Machine-learning estimates, not calculations

film of Y2C(0001) on VB2(10-12) by surrogate r2SCAN+rVV10 → work of separation per unit area 3.39 J m⁻²
film of ZnTiO3(10-14) on ferroelectric orthorhombic ZrO2(100) by surrogate r2SCAN+rVV10 → work of separation per unit area 1.47 J m⁻²
film of Cu2SnTe3(010) on bcc W(110) by surrogate r2SCAN+rVV10 → work of separation per unit area 2.19 J m⁻²
Pbam Ti9Se2(010) on Fm-3m TiN(100) by surrogate r2SCAN+rVV10 → work of separation per unit area 1.95 J m⁻²
film of Y2BiO2(101) on Al5C3N(0001) by surrogate r2SCAN+rVV10 (remark: this method failed a lab check: work of separation) → work of separation per unit area 1 J m⁻²
Pnma IrGe(001) on P4/nmm InBi(001) by surrogate r2SCAN+rVV10 → work of separation per unit area 1.39 J m⁻²
P63/mmc Er(10-10) on R-3m KErS2(10-14) by surrogate r2SCAN+rVV10 (remark: this method failed a lab check: work of separation) → work of separation per unit area 1.37 J m⁻²
film of TiGa3(112) on NbGa3(112) by surrogate r2SCAN+rVV10 → work of separation per unit area 3.17 J m⁻²
film of Ba2ZrS4(001) on BaNiO3(11-20) by surrogate r2SCAN+rVV10 → work of separation per unit area 0.8 J m⁻²
film of Cu(111) on TiW(100) [bcc (100)] by surrogate r2SCAN+rVV10 → work of separation per unit area 3.37 J m⁻²
film of TiRu(110) on Bi2Sn2O7(110) by surrogate r2SCAN+rVV10 (remark: this method failed a lab check: work of separation) → work of separation per unit area 2.52 J m⁻²
film of β-W(110) on Co2MnGa(110) by surrogate r2SCAN+rVV10 → work of separation per unit area 4.87 J m⁻²
film of Ni3Sn4(001) on CuScO2(10-10) by surrogate r2SCAN+rVV10 (remark: this method failed a lab check: work of separation) → work of separation per unit area 0.86 J m⁻²
film of TbN(100) on cubic ZnS(100) by surrogate r2SCAN+rVV10 → work of separation per unit area 1.12 J m⁻²
Cmcm ZrSi(111) on Fm-3m Pd(111) by surrogate r2SCAN+rVV10 → work of separation per unit area 4.12 J m⁻²
film of Ti3B4(001) on PdSb2(110) by surrogate r2SCAN+rVV10 → work of separation per unit area 3.05 J m⁻²
P63/mmc Tl(0001) on P63/mmc BaAgSb(0001) by surrogate r2SCAN+rVV10 (remark: this method failed a lab check: work of separation) → work of separation per unit area 0.89 J m⁻²
film of TaN(11-20) [P-62m] on NiF2(110) by surrogate r2SCAN+rVV10 (remark: this method failed a lab check: work of separation) → work of separation per unit area 0.58 J m⁻²
film of Nb4AlC3(0001) on Cu3Ge(100) by surrogate r2SCAN+rVV10 → work of separation per unit area 3.97 J m⁻²
film of TiAlN2(001) [rock salt (100)] on MgAl2C2(0001) by surrogate r2SCAN+rVV10 (remark: this method failed a lab check: work of separation) → work of separation per unit area 1.81 J m⁻²
Fd-3m LaPt2(111) on P42/mnm TaO2(100) by surrogate r2SCAN+rVV10 → work of separation per unit area 2.47 J m⁻²
film of PtSi(011) on Os(10-10) by surrogate r2SCAN+rVV10 → work of separation per unit area 3.78 J m⁻²
P4/mmm Ba2Nb5O9(001) on P6/mmm HfB2(0001) by surrogate r2SCAN+rVV10 → work of separation per unit area 2.36 J m⁻²
Pm-3m TbHg(110) on F-43m TaRuSb(110) by surrogate r2SCAN+rVV10 (remark: this method failed a lab check: work of separation) → work of separation per unit area 2.63 J m⁻²